Machine-learning estimates, not calculations

Calculations on Ca at a site normally held by Al directly beside an extra Fe atom between lattice sites in wurtzite AlN with ML-estimated HSE06 (remark: shallow levels aren't counted) yield a charge transition level (+2/+1) below the conduction band minimum of 4.79 eV.
Calculations on Fe substituting for Zn adjacent to substitutional B on the Zn site in zincite (ZnO) with ML-predicted HSE06 yield a binding energy (positive if they attract) (B_Zn(+1) + Fe_Zn(+1) → B_Zn–Fe_Zn(+2)) of -0.29 eV.